ML-r2SCAN+rVV10 with HSE06 band edges gives monolayer MoTe2 on Ta2Se (remark: this method failed a lab check) an n-type Schottky barrier height of 0.30 eV.

ML-r2SCAN+rVV10 with HSE06 band edges gives the V(110)/1L MoSSe (Se side down) junction (remark: this method failed a lab check) an n-type Schottky barrier height of 0.97 eV.

ML-r2SCAN+rVV10 with HSE06 band edges predicts that the Nb(110)/1L BiOCl junction (remark: this method failed a lab check) has an n-type Schottky barrier height of -0.45 eV.

ML-r2SCAN+rVV10 with HSE06 band edges predicts that the Pd(110)/1L BiOBr junction (remark: this method failed a lab check) has an n-type Schottky barrier height of -0.22 eV.

ML-r2SCAN+rVV10 with HSE06 band edges gives the ZrC(100)/1L PdS₂ junction (remark: this method failed a lab check) an n-type Schottky barrier height of 0.53 eV.

ML-r2SCAN+rVV10 with HSE06 band edges gives monolayer PtS2 on Ru(11-20) (remark: this method failed a lab check) an n-type Schottky barrier height of 1.82 eV.

ML-r2SCAN+rVV10 with HSE06 band edges predicts that the Ni(100)/1L GeS junction (remark: this method failed a lab check) has an n-type Schottky barrier height of 0.88 eV.

ML-r2SCAN+rVV10 with HSE06 band edges gives the RuO₂(110)/1L PbI₂ junction (remark: this method failed a lab check) an n-type Schottky barrier height of 1.17 eV.

ML-r2SCAN+rVV10 with HSE06 band edges predicts that the TiN(100)/1L α-In₂Se₃ (octahedral In down) junction (remark: this method failed a lab check) has an n-type Schottky barrier height of -0.55 eV.

ML-r2SCAN+rVV10 with HSE06 band edges gives the HfSiS/1L SnS₂ junction (remark: this method failed a lab check) an n-type Schottky barrier height of 0.25 eV.

ML-r2SCAN+rVV10 with HSE06 band edges gives the TiN(100)/1L ZrS₃ junction (remark: this method failed a lab check) an n-type Schottky barrier height of 0.15 eV.

ML-r2SCAN+rVV10 with HSE06 band edges gives the Rh(111)/1L MoSSe (S side down) junction (remark: this method failed a lab check) an n-type Schottky barrier height of 0.74 eV.

ML-r2SCAN+rVV10 with HSE06 band edges gives the Nb₂CS₂/1L PdSe₂ junction (remark: this method failed a lab check) an n-type Schottky barrier height of 1.73 eV.

ML-r2SCAN+rVV10 with HSE06 band edges predicts that the NbS₂/1L SnSe junction (remark: this method failed a lab check) has an n-type Schottky barrier height of 1.55 eV.

ML-r2SCAN+rVV10 with HSE06 band edges predicts that the Ni(111)/1L MoTe₂ junction (remark: this method failed a lab check) has an n-type Schottky barrier height of 0.71 eV.

ML-r2SCAN+rVV10 with HSE06 band edges gives the Pd(111)/1L SnO junction (remark: this method failed a lab check) an n-type Schottky barrier height of 1.89 eV.

ML-r2SCAN+rVV10 with HSE06 band edges predicts that the MoSi₂(110)/1L ZrS₃ junction (remark: this method failed a lab check) has an n-type Schottky barrier height of 0.10 eV.

ML-r2SCAN+rVV10 with HSE06 band edges predicts that the Sn(101)/1L ZrS₃ junction (remark: this method failed a lab check) has an n-type Schottky barrier height of 0.10 eV.

ML-r2SCAN+rVV10 with HSE06 band edges predicts that monolayer PtSe2 on TiN(100) (remark: this method failed a lab check) has an n-type Schottky barrier height of 0.49 eV.

ML-r2SCAN+rVV10 with HSE06 band edges predicts that monolayer HfSe2 on RuAl(110) (remark: this method failed a lab check) has an n-type Schottky barrier height of 0.29 eV.

ML-r2SCAN+rVV10 with HSE06 band edges gives the Co(10-10)/1L PbI₂ junction (remark: this method failed a lab check) an n-type Schottky barrier height of -0.10 eV.

ML-r2SCAN+rVV10 with HSE06 band edges gives the Ga(010)/1L GaSe junction (remark: this method failed a lab check) an n-type Schottky barrier height of 1.03 eV.

ML-r2SCAN+rVV10 with HSE06 band edges predicts that the TiN(100)/1L WSi₂N₄ junction (remark: this method failed a lab check) has an n-type Schottky barrier height of 0.08 eV.

ML-r2SCAN+rVV10 with HSE06 band edges gives the Co(0001)/1L ZrS₃ junction (remark: this method failed a lab check) an n-type Schottky barrier height of 0.16 eV.

ML-r2SCAN+rVV10 with HSE06 band edges gives monolayer ZrS2 on Ag(100) (remark: this method failed a lab check) an n-type Schottky barrier height of 0.31 eV.

ML-r2SCAN+rVV10 with HSE06 band edges predicts that the CoSi₂(111)/1L GaTe junction (remark: this method failed a lab check) has an n-type Schottky barrier height of 1.27 eV.

ML-r2SCAN+rVV10 with HSE06 band edges gives the VS₂/1L BiOBr junction (remark: this method failed a lab check) an n-type Schottky barrier height of 0.79 eV.

ML-r2SCAN+rVV10 with HSE06 band edges predicts that the NiTe₂/1L WSSe (S side down) junction (remark: this method failed a lab check) has an n-type Schottky barrier height of 0.64 eV.

ML-r2SCAN+rVV10 with HSE06 band edges gives the Ta₂Se/1L MoSSe (S side down) junction (remark: this method failed a lab check) an n-type Schottky barrier height of 0.12 eV.

ML-r2SCAN+rVV10 with HSE06 band edges gives monolayer Sb2Te3 on 1T-TaSe2 (remark: this method failed a lab check) an n-type Schottky barrier height of 0.39 eV.

ML-r2SCAN+rVV10 with HSE06 band edges gives the Pt(100)/1L SnS₂ junction (remark: this method failed a lab check) an n-type Schottky barrier height of 0.40 eV.

ML-r2SCAN+rVV10 with HSE06 band edges gives the VSe₂/1L BiOI junction (remark: this method failed a lab check) an n-type Schottky barrier height of 0.38 eV.